Estimates, from a fitted model

# ML-estimated elastic constant C12 [GPa]; ML-estimated atomic volume [Å³]; ML-estimated Young's modulus [gigapascals]
RbSrF3 = 21.0 20 55
TmY = 30.5 31 67
HBaF3 = 31.6 14.8 40.8
EuYb2Ni9 = 85 14.1 140
CsCuF3 = 22.3 17.0 43.5
ZnCd2 = 40.1 19.6 70
Pr0.8Mg0.2 = 24.5 33 42.1
Fe0.09Cr0.91 = 90 12.0 284
MnNbIr = 150 14.9 271
As6Ca2P3Sn3 = 34.2 23 64
TiGa2 = 73 15.8 177
LiGdHgCl5 = 18.9 25 26.5
Co3Sb7 = 44.5 21 162
NaScS1.99N0.01 = 33.7 19.9 90
Al0.72Sb0.08P6.32W0.88 = 66 17.3 157
CrCoIr = 166 12.4 383
CuFeTi2 = 104 14.0 145
Hf0.02Nb0.98C0.93 = 121 11.1 468
Er3Ta5Rh = 90 21 112
V0.9Cr0.1 = 124 13.6 124
Pt5InZn2 = 164 15.2 183
Pb0.7Bi0.3 = 40.5 31 29.6
Mg3In2Si3O12 = 103 10.6 191
ZrFe4In8 = 53 18.8 118
Si0.72Pd0.28 = 80 16.4 140
Mo0.5Cr0.5C1.007 = 193 9.6 402
PBe5 = 34.4 9.5 246